To the reader: each result here is what a machine-learned model estimates the named functional would give, not a calculation or measurement. Some random noise has been added.

We report the ML-predicted r2SCAN segregation energy (negative when the best interface site is more stable than a site inside the semiconductor) for interstitial Ti at the junction of Hf (hcp) and Si(001) (remark: an idealized interface) as about -1.2 eV.
With the ML-predicted r2SCAN functional, the dopant segregation energy (best interface site relative to the semiconductor interior, negative if the interface is preferred) for an interface between Pt and Si(001) containing Fe at an interstitial site (remark: an idealized interface) works out to -1.1 eV.
The short answer is that the ML-predicted r2SCAN bulk-to-interface transfer energy (dopant energy at the best interface site minus that in the semiconductor) for an interface between BaGe6 and Si(110) containing the Ti_i defect (remark: an idealized interface) is -0.8 eV.
The entry for an extra Co atom between lattice sites at the Si(110) face beneath a layer of Pd2Ga (remark: an idealized interface) records the ML-predicted r2SCAN segregation energy (negative when the best interface site is more stable than a site inside the semiconductor) as -1.6 eV.
The segregation energy that ML-predicted r2SCAN assigns to one Nb atom in an interstitial position at the interface between Gd5Si3 and Si(111) (remark: an idealized interface) is -1.9 eV.
When the amorphous La0.9Ga0.1O1.5/SiGe(001) interface with a substitutional Te atom (remark: an idealized interface; a learned potential made the glass) is treated with ML-predicted r2SCAN, the segregation energy per dopant atom is -1.43 eV.
The table lists the ML-predicted r2SCAN segregation energy per dopant atom for Bi substituting for Si where Ca meets Si(001) (remark: an idealized interface) as -2.9 eV.
For a single N interstitial at the plane of contact between Ga and Si(110) (remark: an idealized interface), ML-predicted r2SCAN gives the interface segregation energy as -1.4 eV.
For S on the Si sublattice at the Si(111) face beneath a layer of ErAu (remark: an idealized interface), ML-predicted r2SCAN gives the segregation energy (final minus initial energy as the dopant leaves the semiconductor interior for the best interface site) as -2.2 eV.
The ML-predicted r2SCAN functional places the energy of segregation (dopant at the optimal interface site minus dopant in the semiconductor) for the BaSi/Si(001) heterointerface hosting N occupying one Si site (remark: an idealized interface) at about -2.5 eV.
[ML-predicted r2SCAN] The segregation energy (dopant energy at the best interface site minus that inside the semiconductor) for the Zn/Si(111) heterointerface hosting substitutional Al on the Si site (remark: an idealized interface) is -1.02 eV.
Using ML-predicted r2SCAN, we find that the segregation energy (dopant energy at the best interface site minus that inside the semiconductor) for the As_Si substitutional defect at the buried interface of Rh2Sn-covered Si(111) (remark: an idealized interface) is -0.7 eV.
In the case of Pd2B on Si(001) with an interstitial H atom at the interface (remark: an idealized interface), the interfacial segregation energy from ML-predicted r2SCAN is -0.9 eV.
ML-predicted r2SCAN predicts the segregation energy (final minus initial energy as the dopant leaves the semiconductor interior for the best interface site) for B on the Si sublattice at the boundary between Si(111) and a film of Pd2Ge (remark: an idealized interface) to be -0.5 eV.
What does ML-predicted r2SCAN give for the segregation energy (dopant energy at the best interface site minus that inside the semiconductor) of the Fe_i defect at the buried interface of TiAl-covered SiGe(001) (remark: an idealized interface)? about -2.63 eV.
